Machine-learning estimates, not calculations

According to ML-predicted HSE06, Mo on the Hf site paired with Ni on the Hf site (Mo_{Hf}–Ni_{Hf}) in baddeleyite-type hafnium oxide (remark: shallow levels aren't counted) has an E(+/0) - E_VBM of 1.2 eV.